Estimated by a model fitted to DFT

According to ML-predicted r2SCAN+rVV10, tetragonal VNi3(112) on top of monoclinic hafnium oxide (10-1) (remark: this method failed a lab check: work of separation) has an interface separation energy of 2.09 J/m2.

According to ML-predicted r2SCAN+rVV10, P213 CoSi(111) on P-3m1 SnS2(0001) (remark: this method failed a lab check: work of separation) has an interface separation energy of 2 J/m2.

According to ML-predicted r2SCAN+rVV10, Fm-3m Pd(100) on Pm-3m YAg(111) has an interface separation energy of 3.88 J/m2.

At the ML-predicted r2SCAN+rVV10 level, tetragonal magnesium silicon arsenide (001) on top of antifluorite potassium telluride (110) shows an interface separation energy of 0.58 J/m2.

At the ML-predicted r2SCAN+rVV10 level, cubic Sc4C3(100) on top of tetragonal strontium peroxide (001) shows an interface separation energy of 2.68 J/m2.

According to ML-predicted r2SCAN+rVV10, hexagonal Nb3S4(10-10) on top of Th3P4-type Th3Sb4(110) (remark: this method failed a lab check: work of separation) has an interface separation energy of 1.49 J/m2.

At the ML-predicted r2SCAN+rVV10 level, hexagonal Nb2AlC(0001) on top of trigonal magnesium chloride (0001) (remark: this method failed a lab check: work of separation) shows an interface separation energy of 0.27 J/m2.

According to ML-predicted r2SCAN+rVV10, orthorhombic diniobium carbide (100) on top of rhombohedral gallium fluoride (01-12) (remark: this method failed a lab check: work of separation) has an interface separation energy of 2.13 J/m2.

At the ML-predicted r2SCAN+rVV10 level, orthorhombic LaRh(010) on top of rhombohedral potassium bromate (11-20) (remark: this method failed a lab check: work of separation) shows an interface separation energy of 1.83 J/m2.

According to ML-predicted r2SCAN+rVV10, I4/mcm Ta2Ni(110) on Fm-3m Ni(111) has an interface separation energy of 5.36 J/m2.

At the ML-predicted r2SCAN+rVV10 level, hexagonal cadmium(0001) on top of monoclinic scandium niobate (110) (remark: this method failed a lab check: work of separation) shows an interface separation energy of 0.42 J/m2.

At the ML-predicted r2SCAN+rVV10 level, titanium dioxide (110) [P42/mnm] on top of cubic RbHgF3(110) shows an interface separation energy of 1.29 J/m2.

According to ML-predicted r2SCAN+rVV10, Pnma Co2Si(001) on P212121 BaSiO3(001) (remark: this method failed a lab check: work of separation) has an interface separation energy of 1.04 J/m2.

According to ML-predicted r2SCAN+rVV10, β-W(100) on top of orthorhombic titanium monosilicide (210) has an interface separation energy of 4.61 J/m2.

At the ML-predicted r2SCAN+rVV10 level, Fm-3m Co(100) on I-42d SiO2(100) (remark: this method failed a lab check: work of separation) shows an interface separation energy of 1.95 J/m2.

At the ML-predicted r2SCAN+rVV10 level, perovskite Ti3AlC(100) on top of cubic barium stannate (100) (remark: this method failed a lab check: work of separation) shows an interface separation energy of 3.71 J/m2.